Machine-learning estimates, not calculations

formula & functional & remark & work of separation W$_{sep}$ [J m⁻²] \\
\hline
rhombohedral PtTe(0001) deposited on trigonal Li$_2$ZrF$_6$(10$\bar{1}$0) & ML-r2SCAN+rVV10 & this method failed a lab check: work of separation & 0.19 \\
hexagonal CuScO$_2$(11$\bar{2}$2) deposited on tetragonal AgIn$_5$Se$_8$(001) & ML-r2SCAN+rVV10 & - & 1.1 \\
Heusler Co$_2$FeSi(110) deposited on cubic Lu$_2$Ti$_2$O$_7$(110) & ML-r2SCAN+rVV10 & this method failed a lab check: work of separation & 1.37 \\
monoclinic Cu$_2$SiSe$_3$(010) deposited on rhombohedral TiNb$_3$O$_6$(10$\bar{1}$1) & ML-r2SCAN+rVV10 & - & 1.23 \\